Approximate values from a learned model (not first-principles results).

We ran ML-r2SCAN on Y<sub>2</sub>MgSe<sub>3</sub> [#139] and found that its shear modulus is 40.2 GPa. When SrAu<sub>3</sub>Ga [#194] is calculated with ML-r2SCAN, the resistivity ρ at 300 K is 33.1 μΩ cm. When Ru<sub>2</sub>Pt<sub>2</sub>ZnBi [#122] is calculated with ML-r2SCAN, the shear modulus is 50 GPa. We ran ML-r2SCAN on V<sub>11</sub>TcGe<sub>24</sub> [#165] and found that its estimated E<sub>g</sub> is 0.00 eV.